Machine-learning estimates, not calculations

* Ba₂ZnO₃(001) with a TaN(11-20) (P-62m) overlayer: estimated r2SCAN+rVV10 (remark: this method failed a lab check: work of separation) work of interfacial separation 1.9 J/m2
* P63/mmc Mg(0001) on R-3m RbSmS2(0001): estimated r2SCAN+rVV10 (remark: this method failed a lab check: work of separation) work of interfacial separation 0.2 J/m2
* body-centered cubic W(100) with an Ag₃Sn(001) overlayer: estimated r2SCAN+rVV10 work of interfacial separation 3.4 J/m2
* CaMg₂N₂(0001) with a MoGe₂(001) overlayer: estimated r2SCAN+rVV10 (remark: this method failed a lab check: work of separation) work of interfacial separation 2.2 J/m2
* P63/mmc Hf(0001) on Pnma Cr3C2(101): estimated r2SCAN+rVV10 work of interfacial separation 5 J/m2
* MgSe(100) with a SrTiO₃(100) overlayer: estimated r2SCAN+rVV10 work of interfacial separation 1.2 J/m2
* YCu₅(10-10) with a Ta₂AlC(0001) overlayer: estimated r2SCAN+rVV10 work of interfacial separation 3.8 J/m2
* YScO₃(001) with a Mo(100) overlayer: estimated r2SCAN+rVV10 (remark: this method failed a lab check: work of separation) work of interfacial separation 2.5 J/m2
* ZrGe(001) with a PtTe(0001) overlayer: estimated r2SCAN+rVV10 work of interfacial separation 1.4 J/m2
* SnSb₂Te₄(0001) with an IrGe(011) overlayer: estimated r2SCAN+rVV10 (remark: this method failed a lab check: work of separation) work of interfacial separation 0.8 J/m2
* ZrGe₂(021) with a VTc(111) overlayer: estimated r2SCAN+rVV10 work of interfacial separation 3.7 J/m2
* TaIr₃(100) with a NbSi₂(10-10) overlayer: estimated r2SCAN+rVV10 work of interfacial separation 5 J/m2
* Im-3m K(110) on Pm-3m Sc3InN(100): estimated r2SCAN+rVV10 work of interfacial separation 0.8 J/m2
* Bi(0001) with a Nb₂B₃(111) overlayer: estimated r2SCAN+rVV10 work of interfacial separation 1.4 J/m2
* I41/amd Sn(110) on I41/amd CaCrO4(110): estimated r2SCAN+rVV10 (remark: this method failed a lab check: work of separation) work of interfacial separation 0.5 J/m2
* Ca(111) coating on scheelite-structured LiYF₄(112): estimated r2SCAN+rVV10 (remark: this method failed a lab check: a work of adhesion's change between two substrates) work of separation (WoS) 0.6 J/m2